A fitted model's guesses for real and hypothetical materials (not calculations).

We ran ML-r²SCAN with HSE06 band edges on V2C on InAlP2(001) (remark: this method failed a lab check) and found that its p-type SBH is 1.18 eV.

When a Ca2N contact to AlN(10-10) is calculated with ML-r²SCAN with HSE06 band edges (remark: this method failed a lab check), the p-type SBH is 3.01 eV.